Machine-learning estimates, not calculations

{"formula": "h-BN", "sg": "P63/mmc", "case": "B on N's site next to Cl on N's site", "xc": "ML-estimated HSE06", "complex binding energy for neutral defects (> 0 is attractive) [eV]": 3.56}
{"formula": "rutile TiO₂", "case": "F dopant on an O site complexed with interstitial Co", "xc": "ML-HSE06", "complex binding energy for (F_O–Coᵢ)[3+] formed from F_O[+] + Coᵢ[2+] (> 0 is attractive) [eV]": -0.09}
{"formula": "rutile SnO₂", "case": "interstitial H complexed with interstitial Ni", "xc": "estimated HSE06", "complex binding energy for E_F at the CBM (> 0 is attractive) [eV]": 0.35}
{"formula": "monoclinic ZnGaInO₄", "sg": "P2/m", "case": "Mn dopant on a Ga site complexed with a Si dopant on a Ga site, alloy in an ordered configuration", "xc": "ML-predicted HSE06", "complex binding energy for (Mn_Ga–Si_Ga)[+] formed from Mn_Ga[0] + Si_Ga[+] (> 0 is attractive) [eV]": 0.15}
{"formula": "c-Si", "case": "substitutional Br dopant complexed with interstitial Na", "xc": "estimated HSE06", "complex binding energy for (Br_Si–Naᵢ)[+] formed from Br_Si[0] + Naᵢ[+] (> 0 is attractive) [eV]": 0.53}
{"formula": "zinc-blende GaAs", "case": "I dopant on an As site complexed with a Nb dopant on a Ga site", "xc": "ML-predicted HSE06", "complex binding energy for E_F at the VBM (> 0 is attractive) [eV]": -0.68}
{"formula": "β-Ga2O3", "sg": "C2/m", "case": "Li on Ga's site next to Mn on Ga's site", "xc": "surrogate HSE06", "complex binding energy for (Li_Ga–Mn_Ga)[+] formed from Li_Ga[0] + Mn_Ga[+] (> 0 is attractive) [eV]": 0.64}
{"formula": "wurtzite ZnO", "sg": "P63mc", "case": "La on Zn's site next to a vacancy of O", "xc": "surrogate HSE06", "complex binding energy for neutral defects (> 0 is attractive) [eV]": 0.29}
{"formula": "monoclinic HfO₂", "case": "Ba dopant on a Hf site complexed with interstitial Ni", "xc": "ML-predicted HSE06", "complex binding energy for (Ba_Hf–Niᵢ)[3+] formed from Ba_Hf[0] + Niᵢ[3+] (> 0 is attractive) [eV]": 0.35}
{"formula": "monoclinic ZrO₂", "case": "As dopant on an O site complexed with a Hf dopant on a Zr site", "xc": "ML-estimated HSE06", "complex binding energy for Fermi level at the host's own trapped hole's level (> 0 is attractive) [eV]": 0.14}
{"formula": "CaF2", "sg": "Fm-3m", "case": "Sn on Ca's site next to interstitial N", "xc": "ML-predicted HSE06", "complex binding energy for (Sn_Ca–Nᵢ)[3+] formed from Sn_Ca[2+] + Nᵢ[+] (> 0 is attractive) [eV]": -0.4}
{"formula": "MgO", "sg": "Fm-3m", "case": "Nb on Mg's site next to a vacancy of O", "xc": "ML-HSE06", "complex binding energy for (Nb_Mg–V_O)[5+] formed from Nb_Mg[3+] + V_O[2+] (> 0 is attractive) [eV]": -2.58}
{"formula": "monoclinic ordered Hf₀.₅Zr₀.₅O₂", "sg": "Pc", "case": "interstitial Cr complexed with interstitial Na, alloy in an ordered configuration", "xc": "ML-predicted HSE06", "complex binding energy for (Crᵢ–Naᵢ)[3-] formed from Crᵢ[2-] + Naᵢ[-] (> 0 is attractive) [eV]": 0.25}
{"formula": "zinc-blende GaSb", "case": "K dopant on a Ga site complexed with interstitial Be", "xc": "estimated HSE06", "complex binding energy for (K_Ga–Beᵢ)[0] formed from K_Ga[2-] + Beᵢ[2+] (> 0 is attractive) [eV]": 1.36}
{"formula": "wurtzite AlN", "case": "Mn dopant on an Al site complexed with a Sc dopant on an Al site", "xc": "estimated HSE06", "complex binding energy for neutral defects (> 0 is attractive) [eV]": 0.12}
{"formula": "rutile GeO₂", "case": "In dopant on a Ge site complexed with interstitial F", "xc": "ML-predicted HSE06", "complex binding energy for (In_Ge–Fᵢ)[-] formed from In_Ge[-] + Fᵢ[0] (> 0 is attractive) [eV]": 0.36}
{"formula": "2H-WSe₂", "case": "Ca dopant on a W site complexed with a Te dopant on a Se site", "xc": "ML-predicted HSE06", "complex binding energy for (Ca_W–Te_Se)[3-] formed from Ca_W[3-] + Te_Se[0] (> 0 is attractive) [eV]": 0.02}
{"formula": "zircon (ZrSiO₄)", "case": "vacancy on the Zr sublattice complexed with interstitial Co", "xc": "ML-estimated HSE06", "complex binding energy for (V_Zr–Coᵢ)[-] formed from V_Zr[3-] + Coᵢ[2+] (> 0 is attractive) [eV]": 5.01}
{"formula": "rhombohedral AlLaO₃", "case": "Ti dopant on an Al site complexed with interstitial H", "xc": "estimated HSE06", "complex binding energy for (Ti_Al–Hᵢ)[2+] formed from Ti_Al[+] + Hᵢ[+] (> 0 is attractive) [eV]": -0.05}
{"formula": "2H-WS₂", "case": "Mg dopant on a W site complexed with an O dopant on a S site", "xc": "surrogate HSE06", "complex binding energy for E_F at the VBM (> 0 is attractive) [eV]": 0.88}
{"formula": "cubic InP", "sg": "F-43m", "case": "vacancy on the P sublattice complexed with interstitial K", "xc": "ML-HSE06", "complex binding energy for E_F at the CBM (> 0 is attractive) [eV]": 0.74}
{"formula": "Cu2O", "sg": "Pn-3m", "case": "vacancy of O next to interstitial vanadium (V, which isn't a vacancy)", "xc": "ML-predicted HSE06", "complex binding energy for (V_O–vanadiumᵢ)[0] formed from V_O[0] + vanadiumᵢ[0] (> 0 is attractive) [eV]": 0.57}
{"formula": "quartz (SiO₂)", "sg": "P3₂21", "case": "Na dopant on a Si site complexed with a Sb dopant on a Si site", "xc": "ML-estimated HSE06", "complex binding energy for (Na_Si–Sb_Si)[0] formed from Na_Si[-] + Sb_Si[+] (> 0 is attractive) [eV]": 2.01}
{"formula": "beta-Si₃N₄", "case": "La dopant on a Si site complexed with an O dopant on a N site", "xc": "ML-estimated HSE06", "complex binding energy for (La_Si–O_N)[0] formed from La_Si[-] + O_N[+] (> 0 is attractive) [eV]": 2.09}
{"formula": "4H-SiC", "sg": "P63mc", "case": "Fe on Si's site next to Ga on Si's site", "xc": "ML-estimated HSE06", "complex binding energy for (Fe_Si–Ga_Si)[0] formed from Fe_Si[+] + Ga_Si[-] (> 0 is attractive) [eV]": 0.57}
{"formula": "hexagonal GaN", "case": "Ga-on-N antisite defect complexed with interstitial Cu", "xc": "ML-estimated HSE06", "complex binding energy for (Ga_N–Cuᵢ)[-] formed from Ga_N[2-] + Cuᵢ[+] (> 0 is attractive) [eV]": 1.89}
{"formula": "bixbyite In₂O₃", "sg": "Ia-3", "case": "Ca dopant on an In site complexed with a Ga dopant on an In site", "xc": "surrogate HSE06", "complex binding energy for (Ca_In–Ga_In)[-] formed from Ca_In[-] + Ga_In[0] (> 0 is attractive) [eV]": 0.07}
{"formula": "cubic C", "sg": "Fd-3m", "case": "substitutional Ag dopant complexed with a substitutional Sc dopant", "xc": "ML-predicted HSE06", "complex binding energy for neutral defects (> 0 is attractive) [eV]": 6.27}
{"formula": "zinc-blende Si₀.₅Ge₀.₅", "case": "interstitial F complexed with interstitial N, alloy in an ordered configuration", "xc": "estimated HSE06", "complex binding energy for neutral defects (> 0 is attractive) [eV]": 1.58}
{"formula": "α-Al₂O₃", "sg": "R-3c", "case": "Sn dopant on an Al site complexed with interstitial Li", "xc": "surrogate HSE06", "complex binding energy for (Sn_Al–Liᵢ)[2+] formed from Sn_Al[+] + Liᵢ[+] (> 0 is attractive) [eV]": -0.36}
{"formula": "diamond-cubic Ge", "sg": "Fd-3m", "case": "P on Ge's site next to interstitial Be", "xc": "ML-predicted HSE06", "complex binding energy for (P_Ge–Beᵢ)[+] formed from P_Ge[+] + Beᵢ[0] (> 0 is attractive) [eV]": 0.46}
{"formula": "hexagonal La₂O₃", "case": "In dopant on a La site complexed with a Zr dopant on a La site", "xc": "ML-estimated HSE06", "complex binding energy for (In_La–Zr_La)[-] formed from In_La[2-] + Zr_La[+] (> 0 is attractive) [eV]": 0.5}